Estimates, from a fitted model

Columns: ML-estimated static dielectric constant; ML-estimated band gap [eV]; ML-estimated Debye temperature θ_D [kelvin]
CoLaAlS4 16.5 1.7 324
H2ZrN2 18.6 3.2 455
SmHSeO5 10.5 4.9 356
SiGaHgHO5 9.9 3.9 362
HoTiVO6 17.7 2.9 454
SrS3O7 7.3 4.1 250
Sc0.95Sm0.05Br3 7.4 3.8 166
Ba2HfSnO6 21.1 4.6 490
Ba2Pt3O8 9.8 1.7 274
Ca2MgGe2O7 12.8 5.5 375
PbSn0.12Ti0.88O3 (space group P4mm) 159 3.7 312
Ce0.9Nd0.1O1.85 23.5 3.2 444
Sr2O3 12.1 4.2 387
Sc2PtO4 14.3 2.1 437
NaNiVSe4 14.3 0.47 182
Na0.01Li3.11AsO4 6.1 6.0 547
PbSn0.57Ti0.43O3 763 3.2 311
BiBrI4Pb 15.5 1.9 104
BaZrO18Br6 (space group P-1) 9.1 4.7 238
Ge3Bi2S9 16.3 2.0 213
RbMnFeBiO4 15.5 1.8 276
PdBrF5 4.71 2.2 184
Sr2TeO5 14.4 4.0 422
Dy0.8Ca0.2MnO3 19.4 1.5 500